Estimates, from a fitted model

compound | ML-estimated highest zone-center phonon frequency [cm^-1]
LuH$_{3}$O$_{3}$: 3777
Y0.9H0.1CI: 1950
SbSe$_{2}$F$_{6}$: 639
GaTi$_{3}$Te$_{7}$: 282
tin carbide: 644
Zr0.55Ta1.45N3.03O0.12: 856
La$_{2}$TeCoO$_{6}$: 700
Na$_{2}$BPtN$_{3}$: 1846
Fe2.707Mg0.253Mn0.019Al0.0168Ga0.0042O4: 682
Al$_{2}$Mn$_{4}$O$_{9}$: 753
CoNaK$_{2}$F$_{6}$: 548
Ge$_{2}$MgRu$_{2}$ (I4/mmm): 356
LaAl$_{0.8}$B$_{0.2}$H$_{6}$ (R$\bar{3}$m): 1871
YLiTe$_{2}$: 229
SrCs$_{4}$Te$_{3}$O$_{12}$: 789
TlBrO$_{3}$: 742
Ba$_{0.95}$Sr$_{0.05}$Pd$_{2}$As$_{2}$ (P4/mmm): 196
aluminum monosulfide: 478
Pr$_{0.1}$Nd$_{0.9}$FeO$_{3}$: 650
Li$_{2}$BaC: 633
PdLiKC$_{2}$: 1919
Mn$_{2}$Pr$_{2}$O$_{7}$: 673
Zn$_{2}$HSbO$_{5}$: 2067
Cs0.4Rb0.6AgC2: 2007